Task: estimate the ML-r²SCAN+rVV10 result for TiSi2 (010) (Fddd) on a CoSn2 (100) substrate.
Answer: work function difference (film minus the substrate) 0.11 eV

Q: What does ML-r²SCAN+rVV10 give for Pt (111) on an AuMg (100) (Pm-3m) substrate?
A: The work function difference (film minus the substrate) is 1.75 eV.

Q: What does ML-r²SCAN+rVV10 give for P63/mcm Y5Si3(10-10) on Fddd TiSi2(001)?
A: The work function difference (film minus the substrate) is -0.59 eV.

Q: What does ML-r²SCAN+rVV10 give for PtCoO2 (01-12) on a HfRu (110) substrate?
A: The work function difference (film minus the substrate) is 0.63 eV.

Q: What does ML-r²SCAN+rVV10 give for Mo3Si (100) on a Na (110) substrate?
A: The work function difference (film minus the substrate) is 1.32 eV.

Q: What does ML-r²SCAN+rVV10 give for Pm-3m YPd3(111) on Im-3m Fe(110)?
A: The work function difference (film minus the substrate) is -0.81 eV.

Task: estimate the ML-r²SCAN+rVV10 result for Pm-3m MgAg(100) on Fm-3m Cu(100).
Answer: work function difference (film minus the substrate) -0.55 eV

Q: What does ML-r²SCAN+rVV10 give for SrSn (010) on a WC (11-20) substrate?
A: The work function difference (film minus the substrate) is -2.63 eV.

Q: What does ML-r²SCAN+rVV10 give for monoclinic MoO2 (010) on a HfGe2 (010) substrate?
A: The work function difference (film minus the substrate) is 2.39 eV.

Task: estimate the ML-r²SCAN+rVV10 result for CuAl2 (110) on a NbIr3 (111) substrate.
Answer: work function difference (film minus the substrate) -0.86 eV

Q: What does ML-r²SCAN+rVV10 give for ScSb (100) on an In (110) substrate?
A: The work function difference (film minus the substrate) is 0.23 eV.

Task: estimate the ML-r²SCAN+rVV10 result for HfN (100) on a HfTe2 (0001) substrate.
Answer: work function difference (film minus the substrate) -2.58 eV

Task: estimate the ML-r²SCAN+rVV10 result for Pt (111) on a Pd4Se (100) substrate.
Answer: work function difference (film minus the substrate) 0.97 eV

Q: What does ML-r²SCAN+rVV10 give for PtGe (001) on a NiSb (10-10) substrate?
A: The work function difference (film minus the substrate) is -0.02 eV.

Q: What does ML-r²SCAN+rVV10 give for bcc W (110) on a TaSb2 (001) substrate?
A: The work function difference (film minus the substrate) is 1.21 eV.

Q: What does ML-r²SCAN+rVV10 give for Ti5Al2C3 (0001) on a Nb4O5 (100) substrate?
A: The work function difference (film minus the substrate) is 0.52 eV.